Compound; Symmetry; Functional; Transverse elastic wave velocity vt [km/s]
Tl5GaCuSn; I4/mcm; ML-r²SCAN; 0.986
Sr4Nb3V3O18; P4/mmm; ML-r2SCAN+U; 4.59
Y7Sc7Ge3B5; C2/m; ML-r²SCAN; 3.46
Sc3Au5; Cmcm; ML-r²SCAN; 1.73
Sc2Fe9Co9Si4; I4_1/amd; ML-r²SCAN; 3.54
La6WO12; R-3; ML-r²SCAN; 2.87
Ba3FeRuSbO9; P-3m1; ML-r2SCAN+U; 3.17
AuGaF6; R-3; ML-r²SCAN; 2.09
ScRhPtAu; Pmmm; ML-r²SCAN; 2.43
Na2AlGaSi4O12; C2/c; ML-r²SCAN; 4.76
Cs2LiFe3F12; R-3m; ML-r²SCAN; 2.53
MgSc4Al6Si8Ge2; R-3m; ML-r²SCAN; 4.16
Ca15Sc3Al3GaSb13; I4/mmm; ML-r²SCAN; 2.70
Ca6Ga6Sb5Te3; I-42m; ML-r2SCAN+rVV10; 2.31
SnAgZn; P6_3/mmc; ML-r²SCAN; 1.52
Rh6Zn5Sb; Immm; ML-r²SCAN; 2.84
Ca2CuGa3; Cm; ML-r²SCAN; 2.80
SrBeS2; Pmc2_1; ML-r²SCAN; 3.08
MnPtAu; Cmcm; ML-r²SCAN; 1.89
Hf4TaN5; C2/m; ML-r²SCAN; 3.38
ScHf2TiN4; Cmmm; ML-r²SCAN; 4.43
BeB3Ir12; P222_1; ML-r²SCAN; 2.74
Cu3HS2; P1; ML-r²SCAN; 2.23
Ga6RhTe2; P-62m; ML-r²SCAN; 1.63